Predictions of a model fitted to DFT (not simulated directly).

amorphous Zn-Ga-In-Te-O (cation ratio Zn:Ga:In:Te = 46:20:20:14) by ML-r2SCAN+rVV10 (remark: a learned potential made the glass) → formation energy E_f -1.7 eV per atom
hafnyl fluoride (HfOF2) (Pnna) by ML-HSE06 → estimated energy band gap 7.0 eV
magnesium orthogermanate (Mg2GeO4) (Fd-3m) by ML-r²SCAN → average linear thermal expansion coefficient at 300 K 7 ppm/°C
Ba3YInFeRuO9 (R-3c) by ML-HSE06 → estimated energy band gap 1.9 eV
β-Ga2O3(100) contacted by zirconium monosilicide by ML-r²SCAN → specific interface energy γ_i -1.9 J/m^2
CsLiGd2S4 (Cmcm) by ML-r2SCAN+rVV10 → valence-band hole effective mass 1.5 m₀
PbBeF4 (Pnma) by ML-r2SCAN+rVV10 → valence-band hole effective mass 4 m₀
Ca6PoSe5 (C2/m), at T = 300 K by ML-r2SCAN+rVV10 → lattice contribution to thermal conductivity in the isotopically pure limit 7 W/(m·K)